Surrogate-model predictions

[estimated HSE06] sinoite (disilicon dinitride oxide), Ca-on-Si substitution neighboring vanadium in an interstitial position: complex binding energy for (Ca_Si–vanadiumᵢ) (q = -2) formed from Ca_Si (q = -2) + vanadiumᵢ (q = 0) (positive means attraction) = 0.7 eV
[surrogate HSE06] m-hafnium oxide, (As_Hf–F_O) defect complex (remark: shallow levels aren't counted): (+2/0) level relative to the valence band maximum = 3.01 eV
[ML-predicted r2SCAN] wurtzite gallium nitride, diffusion of interstitial Bi, charge state +3: migration barrier = 1.58 eV
[surrogate HSE06] diamond (carbon), (Au_C–Sb_C) defect complex (remark: shallow levels aren't counted): (-1/-2) level relative to the valence band maximum = 4.73 eV
[ML-r2SCAN] β-silicon nitride, diffusion of interstitial B, charge state +3: migration barrier = 0.56 eV
[ML-predicted HSE06] HfZrO4 (Pc), N on O's site next to a vacancy of Hf, an ordered alloy: complex binding energy for (N_O–Vac_Hf) (q = -3) formed from N_O (q = -1) + Vac_Hf (q = -2) (positive means attraction) = 1.56 eV
[ML-predicted HSE06] zircon-type ZrSiO₄, (Na_Si–Sb_Zr) defect complex: complex binding energy for Fermi level in the middle of the gap (positive means attraction) = 1.56 eV
[ML-estimated HSE06] wurtzite zinc oxide, (In_Zn–Re_Zn) defect complex (remark: shallow levels aren't counted): (+4/+3) level relative to the valence band maximum = 0.7 eV
[surrogate HSE06] alpha-quartz silica (P3₂21), (Mg_Si–Feᵢ) defect complex: complex binding energy for (Mg_Si–Feᵢ) (q = +2) formed from Mg_Si (q = 0) + Feᵢ (q = +2) (positive means attraction) = 2.65 eV
[estimated HSE06] bixbyite In2O3 (Ia-3), Ge on In's site next to Te on O's site (remark: shallow levels aren't counted): (+5/+3) level relative to the valence band maximum = 0.52 eV
[surrogate HSE06] monoclinic zirconia, (Ba_Zr–Hf_Zr) defect complex (remark: shallow levels aren't counted): (0/-2) level relative to the valence band maximum = 1.59 eV
[ML-estimated HSE06] diamond cubic Si (Fd-3m), B on Si's site next to Sc on Si's site: complex binding energy for (B_Si–Sc_Si) (q = -1) formed from B_Si (q = -1) + Sc_Si (q = 0) (positive means attraction) = 0.46 eV
[estimated HSE06] θ-alumina, diffusion of interstitial W, charge state +4: migration barrier = 1.81 eV
[ML-estimated HSE06] alpha-quartz germanium dioxide (P3₁21), (Nb_Ge–P_O) defect complex: complex binding energy for neutral defects (positive means attraction) = 2.53 eV
[ML-estimated HSE06] β-gallium oxide, (Mn_Ga–Mn_Ga) defect complex (remark: shallow levels aren't counted): (+1/0) level relative to the valence band maximum = 1.6 eV
[estimated HSE06] cubic gallium arsenide, (Cd_Ga–Sn_Ga) defect complex: complex binding energy for neutral defects (positive means attraction) = 1.62 eV